Approximate values from a learned model:

[ML-r2SCAN+rVV10 with HSE06 band edges] SrF2(111)/AgMg(110) interface: n-type Schottky barrier = 2.28 eV
[ML-r2SCAN+rVV10 with HSE06 band edges] Y2SiO5(−111)/Rh(001) interface: n-type Schottky barrier = 3.35 eV